Machine-learning estimates, not calculations

ML-estimated r2SCAN+rVV10 predicts that Ti (101̄1) [P6₃/mmc] covered by Ni₃Sn₄ (001) [C2/m] has an interfacial work of separation of 3.71 J m⁻². ML-estimated r2SCAN+rVV10 gives Ti₂O (0001) [P3̄m1] covered by Li (111) [Im3̄m] an interfacial work of separation of 2.7 J m⁻². ML-estimated r2SCAN+rVV10 predicts that R-3 BiI3(01-12) on Pnma SrTa2O6(100) has an interfacial work of separation of 0.43 J m⁻². ML-estimated r2SCAN+rVV10 gives ScTaO₄ (010) [P2/c] covered by CaZn₂As₂ (0001) [P3̄m1] an interfacial work of separation of 0.66 J m⁻².